Machine-learning estimates, not calculations

compound	theory	remark	result
bcc chromium (100) on a rhombohedral KLaO2 (10-14) substrate	surrogate r2SCAN+rVV10	this method failed a lab check: work of separation	interface separation energy 0.7 J m⁻²
monoclinic Ga4GeO8 (20-1) on a cubic aluminum antimonide (111)A substrate	surrogate r2SCAN+rVV10	-	interface separation energy 1.3 J m⁻²
hexagonal beryllium (0001) on a rhombohedral copper indium oxide (01-12) substrate	surrogate r2SCAN+rVV10	this method failed a lab check: work of separation	interface separation energy 1.7 J m⁻²
tetragonal silver tetrafluoroaurate (112) on a B3 beryllium telluride (111)B substrate	surrogate r2SCAN+rVV10	-	interface separation energy 1.5 J m⁻²
A15 tungsten (100) on a face-centered cubic lead (110) substrate	surrogate r2SCAN+rVV10	-	interface separation energy 2.6 J m⁻²
P63/mmc NiAs(10-10) on Pm-3m MgPd(110)	surrogate r2SCAN+rVV10	-	interface separation energy 2 J m⁻²
hexagonal yttrium diboride (10-11) on a monoclinic yttrium tantalate (001) substrate	surrogate r2SCAN+rVV10	this method failed a lab check: work of separation	interface separation energy 1.6 J m⁻²
tetragonal molybdenum monoboride (001) on an orthorhombic Cs2P3 (001) substrate	surrogate r2SCAN+rVV10	this method failed a lab check: work of separation	interface separation energy 0.5 J m⁻²
monoclinic Cu2SiS3 (010) on a γ-Sr2GeSe4 (100) substrate	surrogate r2SCAN+rVV10	-	interface separation energy 0.8 J m⁻²
β-Mg2Si (111) on a titanium dioxide (100) (P42/mnm) substrate	surrogate r2SCAN+rVV10	-	interface separation energy 1 J m⁻²
Zr(0001) on Sr-ended SrZrO3(010) (orthorhombic perovskite structure)	surrogate r2SCAN+rVV10	this method failed a lab check: a work of adhesion's change between two substrates	work of interfacial separation per unit area 1.7 J m⁻²
cubic yttrium oxide (110) on a cubic antiperovskite Sr3BiN (110) substrate	surrogate r2SCAN+rVV10	-	interface separation energy 1 J m⁻²
Pu2C3-type yttrium sesquicarbide (100) on a tetragonal calcium hydride iodide (001) substrate	surrogate r2SCAN+rVV10	this method failed a lab check: work of separation	interface separation energy 0.4 J m⁻²
cubic Laves phase MgCu2 (100) on a cubic LaNi2 (110) substrate	surrogate r2SCAN+rVV10	-	interface separation energy 2.5 J m⁻²
hexagonal tungsten mononitride (10-10) on a rhombohedral NaErS2 (0001) substrate	surrogate r2SCAN+rVV10	this method failed a lab check: work of separation	interface separation energy 0.4 J m⁻²
P4/mcc TaTe4(100) on P21/m MoTe2(001)	surrogate r2SCAN+rVV10	-	interface separation energy 0.3 J m⁻²